Machine-learning estimates, not calculations

Task: estimate the ML-predicted r2SCAN+rVV10 result for P63/mmc PtSb(10-11)/R-3m LiRhO2(10-14) (remark: this method failed a lab check: work of separation).
Answer: work of separation 1.54 J/m²